# Values estimated by a neural network

1. tetragonal strontium lanthanum aluminum oxide (SrLa2Al2O7) in I4/mmm, Zr-on-La substitution: ML-hybrid DFT (HSE06) (remark: further charges may be stable) donor level (1+/0) above Ev 4.32 eV
2. BaBiO3 in P-1, Bi vacancy: ML-r²SCAN with HSE06 band edges (remark: further charges may be stable) donor level (1+/0) above Ev 0.67 eV
3. KHF2 in I4/mcm, Ca on K's site: ML-r²SCAN with HSE06 band edges (remark: further charges may be stable) donor level (1+/0) above Ev 8.37 eV
4. rhombohedral MgCdTeSe in R3m, Al-on-Mg substitution: ML-hybrid DFT (HSE06) (remark: further charges may be stable) donor level (1+/0) above Ev 1.82 eV
5. Ag3TaO4 in P-43m, interstitial Ag: ML-hybrid DFT (HSE06) (remark: further charges may be stable) donor level (1+/0) above Ev 1.82 eV
6. tetragonal iron chromium oxide (FeCrO4) in I4_1/amd, Cl-on-O substitution: ML-hybrid DFT (HSE06) (remark: further charges may be stable) donor level (1+/0) above Ev 0.62 eV
7. monoclinic Cu2HgGeSeS3 in Cm, La-on-Hg substitution: ML-DD-RSH-CAM (remark: further charges may be stable) donor level (1+/0) above Ev 1.27 eV
8. orthorhombic Ba3AsP in Cmmm, missing P atom: ML-DD-RSH-CAM (remark: further charges may be stable) donor level (1+/0) above Ev 1.02 eV